## amorphous SiO<sub>2</sub>/HfO<sub>2</sub> with a mixed-oxide dipole layer (50% Cs, 50% Eu)
ML-r²SCAN results
remark: a learned potential made the glass; this method failed a lab check; the HfO2 is largely crystalline
threshold shift: -1.329 V

## Al<sub>x</sub>Ga<sub>1−x</sub>Sb (x = 0.375)–In<sub>x</sub>Al<sub>1−x</sub>As (x = 0.5) heterointerface, coherently strained to (001)-oriented AlAs<sub>0.25</sub>Sb<sub>0.75</sub>
ML-HSE06 + SOC results
remark: this method failed a lab check
electron barrier from the first layer into the second: -0.63 eV

## non-crystalline Ge–Si–Se–S (31 at.% Ge, 13 at.% Si, 51 at.% Se and 5 at.% S)
an ML model of a learned potential results
density: 3.99 g/cm³

## Ra3GeO in Pnma, neutral O vacancy, O-rich
ML-r2SCAN+rVV10 results
defect formation energy: 6.34 eV